Estimated by a model fitted to DFT

- zinc-blende BN, Li_B-V_N complex: ML-estimated HSE06 (remark: shallow levels aren't counted) transition level above valence band (+1/0) 1.31 eV
- rutile SnO2, B on Sn's site next to Cu on Sn's site: ML-HSE06 (remark: shallow levels aren't counted) (-2/-3) level measured from the valence band maximum 2.14 eV
- o-HfO2 in Pca21, Lu_Hf-Si_Hf complex: ML-estimated HSE06 (remark: shallow levels aren't counted) transition level for -1/-2 relative to the VBM 5.19 eV
- orthorhombic Si2N2O, Sn on the Si site next to a W_Si substitution: surrogate HSE06 (remark: shallow levels aren't counted) energy of the 0/-2 transition above the valence band top 4.86 eV
- 2H-MoS2 in P63/mmc, lithium atom occupying a molybdenum site beside germanium at a molybdenum site: ML-predicted HSE06 (remark: shallow levels aren't counted) -2/-3 level, VBM-referenced 1.13 eV
- HfZrO4 in Pc, Li_Hf-W_Hf complex, an ordered alloy: ML-estimated HSE06 (remark: shallow levels aren't counted) ε(+3/+2) referenced to the valence band edge 0.3 eV
- MgO in Fm-3m, complex of C on the Mg sublattice and the In-on-Mg substitution at nearest-neighbour separation: surrogate HSE06 (remark: shallow levels aren't counted) transition level above valence band (-1/-2) 5.54 eV
- crystalline InGaZnO4, with Ga and Zn ordered in rows, single As atom replacing O paired with the As-on-O substitution at nearest-neighbour distance: ML-HSE06 (remark: shallow levels aren't counted) ε(+1/0) above the valence band maximum 2 eV
- cuprite Cu2O, C_O-S_O pair: ML-predicted HSE06 (remark: shallow levels aren't counted) 0/-1 thermodynamic level (from VBM) 1.15 eV
- α-quartz GeO2 in P3121, substitutional Mg on the Ge site with one Lu atom in place of a host Ge atom as its nearest neighbour: estimated HSE06 (remark: shallow levels aren't counted) thermodynamic -1/-2 level above the valence band 3.83 eV
- beta-Ga2O3, Si at a site normally held by Ga adjacent to the Nb-on-Ga substitution: estimated HSE06 (remark: shallow levels aren't counted) thermodynamic charge transition level (+3/+2) from the valence band 2.57 eV
- zinc-blende GaSb, nearest-neighbour pair of the Y_Ga substitutional defect and P on the Ga sublattice: ML-HSE06 (remark: shallow levels aren't counted) transition level above valence band (+2/0) 0.39 eV
- 3C-SiC, nearest-neighbour pair of the As_Si substitutional defect and Bi on the C sublattice: estimated HSE06 (remark: shallow levels aren't counted) (+2/+1) level measured from the valence band maximum 1.42 eV
- tetragonal SrTiO3 in I4/mcm, single N atom replacing O directly beside the Ti_Sr substitutional defect: ML-predicted HSE06 (remark: shallow levels aren't counted) +1/0 level relative to the VBM 2.82 eV
- zircon-type HfSiO4, Cl_i-K_i pair: ML-estimated HSE06 (remark: shallow levels aren't counted) +3/+2 ionization level above the VBM 0.1 eV
- bixbyite Sc2O3, C_Sc-F_O complex: surrogate HSE06 (remark: shallow levels aren't counted) ε(0/-2) above the valence band maximum 4.5 eV
- silicon, 1NN complex of Li at an interstitial site with one S atom in place of a host Si atom: estimated HSE06 (remark: shallow levels aren't counted) transition level above valence band (+2/+1) 0.06 eV
- wurtzite ZnO in P63mc, nearest-neighbor pair of interstitial nickel and a magnesium atom occupying a zinc site: surrogate HSE06 (remark: shallow levels aren't counted) transition level above valence band (+1/0) 2.26 eV
- 2H-WSe2, Ti on W's site next to interstitial Li: surrogate HSE06 (remark: shallow levels aren't counted) transition level above valence band (0/-1) 0.26 eV
- zinc-blende GaAs, substitutional W on the Ga sublattice beside a S_As substitution: ML-predicted HSE06 (remark: shallow levels aren't counted) +2/+1 ionization level above the VBM 0.6 eV
- β-Si3N4, nearest-neighbour configuration of an interstitial H atom and Ba substituting for Si: ML-estimated HSE06 (remark: shallow levels aren't counted) transition level above valence band (+1/0) 1.22 eV
- wurtzite GaN, C_N substitution next to an extra, interstitial carbon atom: estimated HSE06 (remark: shallow levels aren't counted) +1/0 thermodynamic level (from VBM) 2.44 eV
- bixbyite In2O3, nearest-neighbour pair of a single Ca atom replacing In and N occupying one O site: estimated HSE06 (remark: shallow levels aren't counted) transition level above valence band (+2/+1) 1.76 eV
- wurtzite AlN in P63mc, As on N's site next to Sr on Al's site: ML-estimated HSE06 (remark: shallow levels aren't counted) position of the +2/+1 level above the VBM 1.25 eV